Values estimated by a neural network (not calculations):

Crystal & Method & Remark & Result \\
\hline
SrTiO3/BaHf0.5Sn0.5O3 interface, (001) orientation, at the in-plane lattice constant of SrSnO3 & an ML model of a dielectric-dependent hybrid with spin–orbit coupling & this method failed a lab check & VBO (SrTiO3 relative to BaHf0.5Sn0.5O3) 0.90 eV \\
La0.5Bi0.5Al0.75Sc0.25O3/LaAl0.75Sc0.25O3 interface, (001) orientation, at the in-plane lattice constant of BaTiO3 & an ML model of a dielectric-dependent hybrid with spin–orbit coupling & this method failed a lab check & VBO (La0.5Bi0.5Al0.75Sc0.25O3 relative to LaAl0.75Sc0.25O3) 0.26 eV \\
K0.5Ag0.5NbO3/PbTiO3 interface, (001) orientation, at the in-plane lattice constant of NdScO3 & an ML model of a dielectric-dependent hybrid with spin–orbit coupling & this method failed a lab check & VBO (K0.5Ag0.5NbO3 relative to PbTiO3) -0.70 eV \\
SrHfO3/LaSc0.25Y0.75O3 interface, (001) orientation, at the in-plane lattice constant of PbHfO3 & an ML model of a dielectric-dependent hybrid with spin–orbit coupling & this method failed a lab check & VBO (SrHfO3 relative to LaSc0.25Y0.75O3) -0.49 eV \\
β-AlGaO3/β-(In0.125Ga0.875)2O3 interface, (−201) orientation, at the in-plane lattice constant of β-Al1.5Ga0.5O3 & an ML model of a dielectric-dependent hybrid with spin–orbit coupling & this method failed a lab check & VBO (β-AlGaO3 relative to β-In0.25Ga1.75O3) -0.40 eV \\
β-Ga2O3/β-AlIn0.25Ga0.75O3 interface, (−201) orientation, at the in-plane lattice constant of β-Al0.75In0.25GaO3 & an ML model of a dielectric-dependent hybrid with spin–orbit coupling & this method failed a lab check & VBO (β-Ga2O3 relative to β-AlIn0.25Ga0.75O3) 0.04 eV \\
LaScO3/LaAl0.25Sc0.75O3 interface, (001) orientation, at the in-plane lattice constant of BiYO3 & an ML model of a dielectric-dependent hybrid with spin–orbit coupling & this method failed a lab check & VBO (LaScO3 relative to LaAl0.25Sc0.75O3) -0.04 eV \\
β-Al0.25In0.25Ga1.5O3/β-In0.25Ga1.75O3 on β-Al0.75In0.5Ga0.75O3(001) & an ML model of a dielectric-dependent hybrid with spin–orbit coupling & this method failed a lab check & VBO (β-Al0.25In0.25Ga1.5O3 relative to β-In0.25Ga1.75O3) 0.03 eV \\
β-AlIn0.5Ga0.5O3/β-Al0.5In0.25Ga1.25O3 on β-Al1.5Ga0.5O3(−201) & an ML model of a dielectric-dependent hybrid with spin–orbit coupling & this method failed a lab check & VBO (β-AlIn0.5Ga0.5O3 relative to β-Al0.5In0.25Ga1.25O3) 0.09 eV \\
BaZr0.25Ge0.75O3/BiGa0.5Y0.5O3 on CaHfO3(001) & an ML model of a dielectric-dependent hybrid with spin–orbit coupling & this method failed a lab check & VBO (BaZr0.25Ge0.75O3 relative to BiGa0.5Y0.5O3) -1.10 eV \\
PbTiO3/Y0.5Bi0.5Al0.25Sc0.75O3 interface, (001) orientation, at the in-plane lattice constant of SrZrO3 & an ML model of a dielectric-dependent hybrid with spin–orbit coupling & this method failed a lab check & VBO (PbTiO3 relative to Y0.5Bi0.5Al0.25Sc0.75O3) 0.35 eV \\
PbTiO3/LaAl0.75Lu0.25O3 interface, (001) orientation, at the in-plane lattice constant of BaTiO3 & an ML model of a dielectric-dependent hybrid with spin–orbit coupling & this method failed a lab check & VBO (PbTiO3 relative to LaAl0.75Lu0.25O3) 0.90 eV \\